Approximate values: calculated results with some random noise added.

Here the VBO (InAs$_{0.5}$P$_{0.5}$ − In$_{0.9375}$Ga$_{0.0625}$As) for the InAsP (50% P)/InGaAs (93.75% In) heterojunction (substrate: InP$_{0.9375}$Sb$_{0.0625}$(110)) is given by approximate HSE06 + SOC as about -0.13 eV.
For reference, the approximate HSE E(+/0) - E$_{VBM}$ for a substitutional magnesium impurity at the zirconium site (Mg$_{Zr}$) in monoclinic ZrO$_2$ (remark: the host may rearrange around Mg_Zr(+1)) is 0.58 eV.
With approximate r2SCAN+rVV10 with HSE06 band edges, the φ$_{Bn}$ for Co(0001) on Sr-ended SrZrO3(101) (orthorhombic perovskite structure) is 1.78 eV.
The approximate r²SCAN data give the energy change on moving the dopant from the main interface site to the Ge lattice site in the seventh atomic layer on the Ge side for GaAs on Ge(001) with Bi incorporated on Ge sites at the interface (1.55×10¹⁴ per cm²) as 0.14 eV.
The approximate HSE number for the pair binding energy (neutral pair from neutral constituents, energy cost of separating the pair) of a pair made of a substitutional germanium impurity at the aluminum site and a substitutional yttrium impurity at the aluminum site (Ge$_{Al}$–Y$_{Al}$) in α-Al$_2$O$_3$ (R-3c, #167) is about -0.2 eV.
Q: What is the approximate r2SCAN+rVV10 with HSE06 band edges CBO (HfSSe − WS$_2$) for HfSSe on WS2? A: about -0.85 eV.
The approximate HSE result for the pair binding energy (Fermi energy at the valence band edge, energy cost of separating the pair) of a pair made of a substitutional nitrogen impurity at the oxygen site and a substitutional scandium impurity at the magnesium site (N$_{O}$–Sc$_{Mg}$) in magnesium oxide (MgO) (remark: N_O(+4) may not be converged) is about -1.44 eV.
Approximate HSE puts the pair binding energy (neutral pair from neutral constituents, energy cost of separating the pair) for a pair made of a substitutional boron impurity at the germanium site and an oxygen interstitial (B$_{Ge}$–O$_{i}$) in zinc-blende SiGe (F-43m, #216, an ordered alloy) at 1.13 eV.
For Ge migration by the vacancy mechanism in SiC (F-43m, 3C, on Si's site, paired with a vacancy of Si, charge -1, unpaired electrons: 3) (remark: If the spin changes on the way, to 1 unpaired electrons, the barrier in r2SCAN could be as low as 3.52 eV; If the spin changes on the way, to 1 unpaired electrons, the barrier in HSE06 could be as low as 3.47 eV), we find the approximate r²SCAN energy at the top of the highest solute-atom jump to be 3.32 eV.
Our approximate HSE estimate of the pair binding energy ((C$_{O}$–Si$_{Zr}$)$^{3+}$ from C$_{O}^{3+}$ + Si$_{Zr}^{0}$, energy cost of separating the pair) for C on O's site next to Si on Zr's site in monoclinic ZrO2 (P21/c) is about 2.98 eV.
When a pair made of a substitutional nitrogen impurity at the oxygen site and a hydrogen interstitial (N$_{O}$–H$_{i}$) in magnesium oxide (MgO) is treated with approximate PBE0, the pair binding energy ((N$_{O}$–H$_{i}$)$^{2-}$ from N$_{O}^{-}$ + H$_{i}^{-}$, energy cost of separating the pair) is about -0.14 eV.
In approximate HSE, the E(2-/3-) - E$_{VBM}$ associated with a pair made of a substitutional phosphorus impurity at the selenium site and a tungsten monovacancy (P$_{Se}$–V$_{W}$) in 2H-WSe$_2$ (P6$_3$/mmc, #194) (remark: P_Se–v_W(-3) may not be converged; P_Se–v_W can rearrange into a lower defect) is 1.79 eV.
Question: For monolayer phosphorene stacked on monolayer GaSe (remark: this method failed a lab check: barrier for holes), what is the VBO (GaSe − phosphorene) in approximate r2SCAN+rVV10 with HSE06 band edges? Answer: about -0.64 eV.
As for bromine hopping between interstitial positions in ordered crystalline InGaZnO$_4$ (q=-1) (remark: r2SCAN's barrier changed by -0.40 eV from the smaller supercell to the larger, so it may not be converged in the cell's size; In r2SCAN another form that isn't compact lies up to 0.2 eV below the one that the barrier counts from), the energy barrier for migration along [0 1 0] with approximate r²SCAN comes out at 1.13 eV.
Approximate HSE puts the 3D migration barrier for boron-vacancy-assisted migration of boron-site scandium in zinc-blende BN (q=-3) at 4.12 eV.
The short answer is that the approximate HSE pair binding energy (Fermi energy at mid-gap, energy cost of separating the pair) for a pair made of a substitutional yttrium impurity at the zirconium site and a hydrogen interstitial (Y$_{Zr}$–H$_{i}$) in hafnium zirconium oxide (HfZrO$_4$) (Pc, #7, an ordered alloy) is about 0.3 eV.
In approximate HSE, the metastable E(2-/3-) - E$_{VBM}$ associated with a pair made of a substitutional magnesium impurity at the hafnium site and a substitutional scandium impurity at the hafnium site (Mg$_{Hf}$–Sc$_{Hf}$) in baddeleyite-type HfO$_2$ is about 1.01 eV.
System: a film of PdSb on Ge(110) (remark: this method failed its lab check); functional: approximate r2SCAN with HSE06 band edges; φ$_{Bp}$: about 0.0 eV.
